# Surrogate-model predictions for known or invented materials

1. Ca2MnGe2 (C2/m, No. 12): ML-r²SCAN wavelength (dip in reflectance) 531 nm
2. Hf6Sc3Ni26P20 (Cmme, No. 67): ML-r²SCAN wavelength (dip in reflectance) 516 nm
3. Ba3NbGa3 (Cmcm, No. 63): ML-r²SCAN wavelength (dip in reflectance) 498 nm
4. TiTa3N4 (Pm-3m, No. 221): ML-r²SCAN wavelength (dip in reflectance) 529 nm
5. MgGaSb2 (I-42d): ML-r²SCAN+rVV10 wavelength (dip in reflectance) 600 nm
6. LaZn3Ti4O12 (C2/c, No. 15): ML-r²SCAN+U wavelength (dip in reflectance) 627 nm
7. Sc2Rh3Sn (P-3m1, No. 164): ML-r²SCAN wavelength (dip in reflectance) 453 nm
8. SrMg (Imma, No. 74): ML-r²SCAN wavelength (dip in reflectance) 612 nm